{"compound": "AgIr₆Pd₅", "space_group": "Cmmm", "method": "ML-r²SCAN", "N(EF) with SOC [per eV per atom]": 1.2}
{"compound": "CdSO4", "space_group": "P21/m", "system": "at 300 K", "method": "ML-r²SCAN+rVV10", "frequency at which the normalised accumulated lattice thermal conductivity reaches 50% [1/cm]": 47}
{"compound": "ScWAs₃", "space_group": "P2₁/m", "method": "ML-r²SCAN", "absorptive part ε2 of the complex permittivity for 633 nm light": 18}
{"compound": "TiNbIn", "space_group": "P6₃/mmc", "method": "ML-r²SCAN", "electronic DOS g(EF) [per eV per atom]": 0.50}
{"compound": "TiFeRuSi", "space_group": "F-43m", "system": "substitutional Cr impurity at the Si site", "method": "ML-HSE06", "remark": "further charges may be stable", "transition level ε(0/-) measured down from the CBM [eV]": 1.0}
{"compound": "Zr₆Sc₄Ta₂NbN₁₄", "space_group": "I-4m2", "method": "ML-r²SCAN", "predicted energy gap including spin-orbit interaction [eV]": 0.0}
{"compound": "Ca₂MnTeO₆", "space_group": "I2₁2₁2₁", "method": "ML-r²SCAN+U+rVV10", "maximum atomic magnetic moment μ_max [μB]": 4}
{"compound": "Sb3GaMgSe3", "space_group": "Pm-3m", "method": "ML-r²SCAN+rVV10", "Young modulus [GPa]": 76}